{"compound": "ScVO4", "space_group": "P2/c", "system": "Cl on O's site", "method": "ML-r²SCAN with HSE06 band edges", "remark": "further charges may be stable", "E(+1/0) - E_VBM [eV]": 2.5}
{"compound": "β-Al1.25In0.5Ga0.25O3/β-Al0.25In0.5Ga1.25O3 on β-Ga2O3(010)", "method": "an ML model of a dielectric-dependent hybrid with spin–orbit coupling", "remark": "this method failed a lab check", "CBO (second layer − the first layer) [eV]": -0.7}
{"compound": "Co1 H4 Sr1", "space_group": "P2₁/c", "method": "ML-r²SCAN+U", "shear modulus G [GPa]": 33}
{"compound": "Bi1 Cs5 Ge2 S6", "space_group": "R3̄m", "method": "ML-r2SCAN", "K0 [GPa]": 18}
{"compound": "Pb(001)/rock salt-type NaCl(001) stack", "method": "ML-r²SCAN+rVV10", "remark": "this method failed a lab check", "work of separation (WoS) [J m-2]": 0.2}
{"compound": "Nb12 Pt3 Ta1", "space_group": "Pmmm", "method": "ML-r2SCAN", "shear modulus G [GPa]": 89}
{"compound": "junction between In₀.₀₆₂₅Al₀.₃₁₂₅Ga₀.₆₂₅P and Si₁₋ₓGeₓ (x = 0.09375) grown on Si(110)", "method": "ML-HSE06 with spin–orbit coupling", "remark": "this method failed a lab check", "CBO (second layer − the first layer) [eV]": -0.3}
{"compound": "bismuth oxyselenide (Bi₂O₂Se)", "space_group": "P3̄m1", "system": "vacant O site (VO)", "method": "ML-r²SCAN with HSE06 band edges", "remark": "further charges may be stable", "E(+1/0) - E_VBM [eV]": 1.3}
{"compound": "hexagonal Ho(101̄0) deposited on rhombohedral TeO₃(112̄0)", "method": "ML-r²SCAN+rVV10", "remark": "this method failed a lab check", "work of interfacial separation [J m-2]": 7.0}
{"compound": "amorphous Ge33As16Te51", "method": "ML-r²SCAN+D3", "remark": "a learned potential made the glass", "estimated E_gap (excl. tail states) [eV]": 1.0}
{"compound": "amorphous 68.4MgO–16.4Ta₂O₅–15.1Al₂O₃ (mol%)", "method": "ML-HSE06", "remark": "a learned potential made the glass", "estimated electronic band gap taking tail states into account [eV]": 5.0}
{"compound": "amorphous Al₀.₈Hf₀.₂O₀.₉₇N₀.₄₂/1L WSe₂ interface", "method": "ML-r²SCAN with hybrid band edges", "remark": "a learned potential made the glass; this method failed a lab check", "conduction band offset (CBO, the insulator relative to the semiconductor) [eV]": 1.3}
{"compound": "amorphous Hf64Al23Ge13 oxide", "method": "ML-r2SCAN", "remark": "a learned potential made the glass", "static relative permittivity εr": 15}
{"compound": "Zn4N2S", "space_group": "Cmcm", "method": "ML-r2SCAN", "effective mass of electrons [mₑ]": 0.15}
{"compound": "In24 Sr8 Te1 W7", "space_group": "P1", "method": "ML-HSE06", "estimated band gap [eV]": 0.0}
{"compound": "amorphous 44MgO–36.9SiO₂–11.9Al₂O₃–7.1Ta₂O₅ (mol%)", "method": "ML-HSE06", "remark": "a learned potential made the glass", "estimated electronic band gap taking tail states into account [eV]": 5.3}